Output of a DFT surrogate:

Calculations on F vacancy hopping in Cs2TeBrClF4 in P2_1/c (ion charge: -1, path: the easiest) with ML-HSE06 on a learned potential's paths yield a migration barrier of 0.28 eV.

Calculations on a dilute Ga dopant in bcc niobium with ML-r2SCAN yield a heat of solution from its element of -0.79 eV.

With ML-r2SCAN, we obtain for Au5Sn2 in C2/c a plasma frequency of 5.25 eV.

Calculations on Sr2Ag2Sn in C2/c with ML-r2SCAN yield a plasma frequency of 1.50 eV.

Calculations on NbCoRu2 in P4/mmm with ML-r2SCAN yield a bulk modulus of 249 GPa.

With ML-r2SCAN+rVV10, we obtain for ML BiOI supported on TiTe2 a unrelaxed work of separation of 0.22 J/m².

With ML-r2SCAN, we obtain for the RaAlO2(01-12) surface in R-3m a surface energy of 0.46 J/m².

Calculations on Ni5Ga3 deposited on 6H-SiC(000-1) with ML-r2SCAN yield an interface energy of 1.43 J/m².

Calculations on AgTaAs2 in I-42d with ML-r2SCAN yield a static dielectric constant of 14.7.

With ML-r2SCAN, we obtain for Sr5SeO8 in I41/acd an estimated band gap of 2.33 eV.

Calculations on ZnGa2Ge2O8 in Cmce with ML-r2SCAN yield a bulk modulus of 162 GPa.

With ML-r2SCAN+rVV10 with HSE06 band edges, we obtain for ML SnS supported on Cu(110) (remark: this method failed a lab check) an electron barrier of 0.72 eV.